Surrogate-model predictions

Within ML-predicted r²SCAN+rVV10, a film of RhSi (100) (P2₁3) on MgAu (110) (Pm3̄m) is found to have a work of separation per unit area of 2.2 J m⁻². a film of TiNiSn (110) (F4̄3m) on La₂O₃ (110) (Ia3̄) was studied in ML-predicted r²SCAN+rVV10, where its work of separation per unit area equals 1.88 J m⁻². Within ML-predicted r²SCAN+rVV10, a film of Mo₃Ge (110) (Pm3̄n) on Lu (101̄1) (P6₃/mmc) is found to have a work of separation per unit area of 3.84 J m⁻². Within ML-predicted r²SCAN+rVV10, a film of TaC (100) (Fm3̄m) on HfTe₃ (001) (P2₁/m) is found to have a work of separation per unit area of 0.95 J m⁻². Within ML-predicted r²SCAN+rVV10, a film of Sr₂NI (0001) (R3̄m) on TlInSe₂ (100) (I4/mcm) is found to have a work of separation per unit area of 0.56 J m⁻². a film of SrMg (100) (Pm3̄m) on LaOBr (001) (P4/nmm) was studied in ML-predicted r²SCAN+rVV10 (remark: this method failed a lab check: work of separation), where its work of separation per unit area equals 0.4 J m⁻². a film of TaNi₂ (001) (I4/mmm) on ZnF₂ (100) (P4₂/mnm) was studied in ML-predicted r²SCAN+rVV10 (remark: this method failed a lab check: work of separation), where its work of separation per unit area equals 1.09 J m⁻². a film of TiIr₃ (100) (Pm3̄m) on Hf₅Ge₃ (101̄0) (P6₃/mcm) was studied in ML-predicted r²SCAN+rVV10, where its work of separation per unit area equals 5.73 J m⁻². Pmmm KAuO2(001) on Pnma GdGaO3(001) was studied in ML-predicted r²SCAN+rVV10, where its work of separation per unit area equals 0.4 J m⁻². Pb(001) on NaF(001) (rock salt structure) was studied in ML-predicted r²SCAN+rVV10 (remark: this method failed a lab check: a work of adhesion's change between two substrates), where its interface separation energy equals 0.23 J m⁻². Mo (110)/Si-terminated V₃Si (111) (A15 type) was studied in ML-predicted r²SCAN+rVV10 (remark: this method has passed no lab check, and failed one on pairs that react), where its interface separation energy equals 4.53 J m⁻². Within ML-predicted r²SCAN+rVV10, a film of CdS (0001)A (P6₃mc) on CaCd₂P₂ (0001) (P3̄m1) is found to have a work of separation per unit area of 0.74 J m⁻². a film of Ir₃Si (001) (I4/mcm) on NdPt₂ (110) (Fd3̄m) was studied in ML-predicted r²SCAN+rVV10, where its work of separation per unit area equals 4.05 J m⁻². a film of Nb₃Te (111) (Pm3̄n) on SrZn₂As₂ (0001) (P3̄m1) was studied in ML-predicted r²SCAN+rVV10 (remark: this method failed a lab check: work of separation), where its work of separation per unit area equals 2.73 J m⁻². Within ML-predicted r²SCAN+rVV10, Sc (0001)/Li₃PO₄ (110) (lithiophosphate type) (remark: this method failed a lab check: a work of adhesion's change between two substrates) is found to have an interface separation energy of 0.91 J m⁻². Within ML-predicted r²SCAN+rVV10, Fm-3m Au(110) on Pnma ZrPtGe(001) is found to have a work of separation per unit area of 2.8 J m⁻². Within ML-predicted r²SCAN+rVV10, a film of ScS (100) (Fm3̄m) on AgYTe₂ (100) (P4̄2₁m) (remark: this method failed a lab check: work of separation) is found to have a work of separation per unit area of 0.4 J m⁻². a film of Cr₂AlC (0001) (P6₃/mmc) on AuSn (101̄1) (P6₃/mmc) was studied in ML-predicted r²SCAN+rVV10, where its work of separation per unit area equals 3.1 J m⁻². Within ML-predicted r²SCAN+rVV10, a film of RbO (013) (Immm) on CaF₂ (110) (Fm3̄m) is found to have a work of separation per unit area of 0.17 J m⁻². Within ML-predicted r²SCAN+rVV10, Fd-3m HfW2(111) on P63/mmc Ti3AlC2(0001) is found to have a work of separation per unit area of 5.66 J m⁻². a film of Ca₃VN₃ (010) (Cmcm) on InF₃ (0001) (R3̄c) was studied in ML-predicted r²SCAN+rVV10, where its work of separation per unit area equals 2.01 J m⁻². a film of LuIr₂ (100) (Fd3̄m) on CuAu (001) (P4/mmm) was studied in ML-predicted r²SCAN+rVV10, where its work of separation per unit area equals 3.98 J m⁻². P6/mmm YSi2(11-20) on P-3m1 PtTe2(0001) was studied in ML-predicted r²SCAN+rVV10, where its work of separation per unit area equals 0.77 J m⁻². Fm-3m TiN(100) on P4/mbm Mo3B2(201) was studied in ML-predicted r²SCAN+rVV10, where its work of separation per unit area equals 2.33 J m⁻².